ML-DFT-r2SCAN predicts that tetragonal Co₇As₈P₈Pt (space group P4/mmm) has an estimated bandgap of 0.0 eV.
ML-r²SCAN+rVV10 with HSE06 band edges gives monolayer phosphorene on V(110) (remark: this method failed a lab check) an n-type SBH of 0.7 eV.
ML-DFT-r2SCAN gives Y₀.₈₇Zn₀.₀₇Al₀.₀₆O₁.₄₆₅ glass (remark: a learned potential made the glass) a static dielectric constant of 18.
ML-DFT-r2SCAN predicts that La₁₆Ni₇₂Ti₁₂ glass (remark: a learned potential made the glass; the modulus is about 15% above a fully relaxed glass's) has an elastic modulus (E) of 80 GPa.
ML-r²SCAN+rVV10 predicts that a nickel(111) [Fm3̄m]/PtSb(101̄0) [P6₃/mmc] junction (remark: this method failed a lab check) has a work of separation of 2.3 J/m^2.
ML-DFT-HSE06 predicts that Ca2OsH6 (space group Fm-3m) has an estimated bandgap of 4.0 eV.
ML-r²SCAN+rVV10 predicts that KPd3 (space group C2) (remark: without LO-TO splitting) has a top zone-centre optical mode of 222 cm⁻¹.
ML-r²SCAN+rVV10 gives Ge₂₉Se₄₁Sn₃₀ glass (remark: a learned potential made the glass) a per-atom formation energy of -0.2 eV per atom.
ML-DFT-r2SCAN predicts that the (110) cubic TaMo surface (space group Pm3̄m) has a r2SCAN-calculated sulfur adsorption energy ΔE_S of -3.3 eV.
ML-DFT-HSE06 gives monoclinic Be₂SiO₂NF (space group P2₁/m) a high-frequency dielectric constant of 2.7.
ML-DFT-r2SCAN predicts that Mg₇₆P₁₄Ta₁₀ glass (remark: a learned potential made the glass) has a per-atom formation energy of -0.1 eV per atom.
ML-r²SCAN+rVV10 gives magnesium(0001) in contact with Hf-terminated strontium hafnate (101) (remark: this method failed a lab check) a work of separation of 0.9 J/m^2.